compound; space group; functional; result
O3Ag; Pmmm; ML-r2SCAN meta-GGA; Drude plasma frequency 2.73 eV
Sc4Ag3Au2; P-3m1; ML-r2SCAN meta-GGA; Drude plasma frequency 3.17 eV
Au3Tl3P2; R-3m; ML-r²SCAN+rVV10; Drude plasma frequency 3.28 eV
Zn5In9Ag6Ir3Ru; P2/m; ML-r2SCAN meta-GGA; Drude plasma frequency 4.18 eV
Ni2Pt3; P4/m; ML-r2SCAN meta-GGA; Drude plasma frequency 5.17 eV
Al2InCu9As6; I4/m; ML-r²SCAN+rVV10, from the Fermi surface; mean intraband plasma frequency 2.70 eV
Sc8C3NO4; R-3m; ML-r2SCAN meta-GGA; Drude plasma frequency 3.67 eV
ScNbSn13; P-1; ML-r2SCAN meta-GGA; Drude plasma frequency 3.09 eV
La18Ga2Bi6Pd3S10; R-3m; ML-r²SCAN+rVV10; Drude plasma frequency 1.74 eV
PdAu3; Pm-3m; ML-r2SCAN meta-GGA; Drude plasma frequency 7.21 eV
Ca6Al5In5Ga6; P1; ML-r2SCAN meta-GGA; Drude plasma frequency 3.12 eV
MgMn4Cu9Pd9Pt; P4/nmm; ML-r2SCAN meta-GGA; Drude plasma frequency 4.45 eV
Nb13In3; Amm2; ML-r2SCAN meta-GGA; Drude plasma frequency 3.27 eV
TmNiGa4; Cmcm; ML-r2SCAN meta-GGA; Drude plasma frequency 4.81 eV
Ba8RhPd5; I-4; ML-r2SCAN meta-GGA; Drude plasma frequency 1.95 eV
ScNb4S6; P4/mmm; ML-r2SCAN meta-GGA; Drude plasma frequency 3.39 eV
W2C; Pbcn; ML-r2SCAN meta-GGA; Drude plasma frequency 5.01 eV
Y7OsI12; R-3; ML-r²SCAN+rVV10; Drude plasma frequency 0.68 eV
HfPd5As; P4/mmm; ML-r²SCAN, from the Fermi surface; mean intraband plasma frequency 2.89 eV
Sc2Pd5Si3; Cmc21; ML-r2SCAN meta-GGA; Drude plasma frequency 2.64 eV
Ca6Ac3In12Ga4Fe6; Pnma; ML-PBEsol, from the Fermi surface; mean intraband plasma frequency 1.72 eV
KMn3CoAs10; C2/m; ML-r²SCAN+rVV10; Drude plasma frequency 1.72 eV
Ba2CuAl3In4; P-4m2; ML-r2SCAN meta-GGA; Drude plasma frequency 3.94 eV
Ti2Nb; C2/m; ML-r2SCAN meta-GGA; Drude plasma frequency 3.60 eV
RuRhSb2; Pmc21; ML-r2SCAN meta-GGA; Drude plasma frequency 2.54 eV
HfTiTa2N4; R-3m; ML-r2SCAN meta-GGA; Drude plasma frequency 7.45 eV
ordered LiMo0.75W0.25; Pm-3m; ML-r2SCAN meta-GGA; unscreened plasma frequency ωp from the r²SCAN functional 5.04 eV
Cu3Sn; Pm-3m; ML-r²SCAN, from the Fermi surface; mean intraband plasma frequency 8.43 eV
HfTi2N; P63/mmc; ML-r2SCAN meta-GGA; unscreened plasma frequency ωp from the r²SCAN functional 3.34 eV
Ir3InSb4; P2/m; ML-r2SCAN meta-GGA; Drude plasma frequency 4.05 eV
HfZr6MnZnPb3Au; P4mm; ML-r2SCAN meta-GGA; Drude plasma frequency 3.16 eV
Au2Zn2Sb; I4/mmm; ML-r2SCAN meta-GGA; Drude plasma frequency 7.07 eV